Estimates from a network trained on simulations for known or invented materials (not simulated directly)

B₂Ca₃Mn₃O₁₀ (space group P1) by ML-r2SCAN+U shifted to the HSE06 gap => linear absorption coefficient (direct transitions, 589 nm) 4 per μm
K₂S₄SnZr (space group P2/m) by ML-r2SCAN+rVV10 shifted to the HSE06 gap => linear absorption coefficient (direct transitions, 589 nm) 9 per μm
Cs₆H₃₈S₃₀ (space group P-1) by ML-r2SCAN+rVV10 shifted to the HSE06 gap => linear absorption coefficient (direct transitions, 589 nm) 0 per μm
O₆TiV₂ (space group P4₂/m) by ML-r2SCAN+U shifted to the HSE06 gap => linear absorption coefficient (direct transitions, 589 nm) 0 per μm
HfO₄V (space group Pm) by ML-r2SCAN+U shifted to the HSE06 gap => linear absorption coefficient (direct transitions, 589 nm) 0 per μm
MgO₄PtZn (space group Imma) by ML-r2SCAN+U shifted to the HSE06 gap => linear absorption coefficient (direct transitions, 589 nm) 0 per μm
AsBr₂O₂Ti (space group Cmme) by ML-r2SCAN+U shifted to the HSE06 gap => linear absorption coefficient (direct transitions, 589 nm) 0 per μm
Po₂S₂SnSr₂ (space group P2₁/m) by ML-r2SCAN+rVV10 shifted to the HSE06 gap => linear absorption coefficient (direct transitions, 589 nm) 11 per μm